Estimated by a model fitted to DFT

Calculations on strontium on the hafnium site paired with sulfur on the oxygen site in ferroelectric orthorhombic HfO₂ with ML-predicted DFT-HSE06 (remark: shallow levels aren't counted) yield a (2-/3-) charge transition level above the VBM of 5.97 eV.
With ML-predicted DFT-HSE06, we obtain for palladium on the silicon site paired with fluorine on the carbon site in 3C-SiC in F4̄3m (remark: shallow levels aren't counted) a (2+/+) charge transition level above the VBM of 0.33 eV.